formula & method & remark & electron barrier [eV] \\
\hline
amorphous Dy0.6Ga0.4O1.5 on Ge & ML-r2SCAN with hybrid band edges & a learned potential made the glass; this method failed a lab check; 4f levels left out & 1.9 \\